{"compound": "V2W2C3", "space_group": "C2/m", "system": "(31-1) facet", "method": "ML-DFT (r2SCAN)", "E_vac − E_F [eV]": 4.19}
{"compound": "junction between ZnS0.5625Se0.125Te0.3125 and AlAsP (P content 50%) (substrate: GaAs(001))", "method": "ML-HSE06 + spin-orbit coupling", "remark": "this method failed a lab check", "valence band lineup (ZnS0.5625Se0.125Te0.3125 measured from AlAs0.5P0.5) [eV]": 0.09}